{"compound": "Pb2OClF(001)/rhombohedral Ga2O3(0001)", "method": "ML-r2SCAN+rVV10", "remark": "this method failed a lab check", "work of interfacial separation [J/m²]": 0.9}
{"compound": "SmRh(100)/TiSe(10-10), lattice match 2", "method": "ML-r2SCAN+rVV10", "remark": "this method failed a lab check", "work of interfacial separation [J/m²]": 2.6}
{"compound": "LaTaO4(100)/YNiBi(110)", "method": "ML-r2SCAN+rVV10", "remark": "this method failed a lab check", "work of interfacial separation [J/m²]": 1.2}
{"compound": "Fd-3m SrPd2(110) on Pm-3m Po(100)", "method": "ML-r2SCAN+rVV10", "remark": "this method failed a lab check", "work of interfacial separation [J/m²]": 1.9}
{"compound": "RbErS2(10-14)/K2PtCl4(001)", "method": "ML-r2SCAN+rVV10", "remark": "this method failed a lab check", "work of interfacial separation [J/m²]": 0.3}
{"compound": "MoSi2(001)/ZnTe(110)", "method": "ML-r2SCAN+rVV10", "remark": "this method failed a lab check", "work of interfacial separation [J/m²]": 0.9}
{"compound": "PbZrO3(001)/Bi2TeO6(111)", "method": "ML-r2SCAN+rVV10", "remark": "this method failed a lab check", "work of interfacial separation [J/m²]": 1.7}
{"compound": "Os(10-10)/Ti2InN(10-10)", "method": "ML-r2SCAN+rVV10", "remark": "this method failed a lab check", "work of interfacial separation [J/m²]": 3.4}
{"compound": "ZrMo2(111)/InGa3N4(010) [wurtzite (11-20)]", "method": "ML-r2SCAN+rVV10", "remark": "this method failed a lab check", "work of interfacial separation [J/m²]": 3.6}
{"compound": "ScB2(11-20)/ZrN(100)", "method": "ML-r2SCAN+rVV10", "remark": "this method failed a lab check", "work of interfacial separation [J/m²]": 2.6}
{"compound": "ScVO4(101)/Cu2O(110)", "method": "ML-r2SCAN+rVV10", "remark": "this method failed a lab check", "work of interfacial separation [J/m²]": 1.3}
{"compound": "Si2N2O(110)/CeO2(110)", "method": "ML-r2SCAN+rVV10", "remark": "this method failed a lab check", "work of interfacial separation [J/m²]": 2.3}
{"compound": "Pd7Se2(001)/Al2Te3(100) [C2/m]", "method": "ML-r2SCAN+rVV10", "remark": "this method failed a lab check", "work of interfacial separation [J/m²]": 1.1}
{"compound": "TmMg(100)/Ba3MgNb2O9(01-11)", "method": "ML-r2SCAN+rVV10", "remark": "this method failed a lab check", "work of interfacial separation [J/m²]": 2.8}
{"compound": "ScNi2(110)/BaTiF6(10-10)", "method": "ML-r2SCAN+rVV10", "remark": "this method failed a lab check", "work of interfacial separation [J/m²]": 1.3}
{"compound": "MoN(10-10)/NdAlO3(0001), lattice match 4", "method": "ML-r2SCAN+rVV10", "remark": "this method failed a lab check", "work of interfacial separation [J/m²]": 1.9}